Output of a DFT surrogate for real and hypothetical materials.

Compound, Space group, System, Method, Remark, Result
non-crystalline Zr0.32Hf0.28Nb0.2Y0.2O2, -, -, ML-r2SCAN with HSE06's shift, a learned potential made the glass; this method failed a lab check, estimated Tauc band gap 4.51 eV
Pb3HgRu4O14(11-20) surface, R-3m, -, ML-RPBE, -, energy of adsorption of OH (GGA-RPBE) 0.46 eV
YAu/InAs(100) Schottky contact, -, -, ML-r2SCAN with HSE06 band edges, this method failed a lab check, Ec − EF at the interface -0.68 eV
AgGe5As2, P-1, (010) surface, ML-r2SCAN+rVV10, -, WF 4.70 eV
Ti4GaSb, C2/m, -, ML-r2SCAN, -, ΔHf -0.44 eV atom⁻¹
Hf2Rh3B6(221) surface, Cmmm, -, ML-r2SCAN, -, surface energy per unit area 2.19 J/m2
AgIn5Se4S4, P-42m, -, ML-r2SCAN+rVV10, -, CBM effective mass 0.166 m_0
Si0.09375Ge0.8125Sn0.09375/ZnS0.25Se0.625Te0.125 on a (001) Si0.25Ge0.75 substrate, -, -, ML-HSE06 + SOC, this method failed a lab check, valence band step from ZnS0.25Se0.625Te0.125 to Si0.09375Ge0.8125Sn0.09375 1.47 eV
GaAs(100) on Ce(100) [Fd-3m], -, -, ML-r2SCAN+rVV10 with HSE06 band edges, -, valence band step from Ce to GaAs 0.53 eV
RbNH2SO3, Pbcm, -, ML-r2SCAN, without LO-TO splitting, top zone-centre optical mode 3473 cm-1
BaAgAu2Sn(116) surface, I-4m2, -, ML-RPBE, -, DFT-RPBE adsorption energy E_ads of H 0.09 eV
non-crystalline Hf0.72Ta0.15Al0.11Pb0.02O2, -, -, ML-r2SCAN+rVV10, a learned potential made the glass, gravimetric density 8.75 g cm⁻³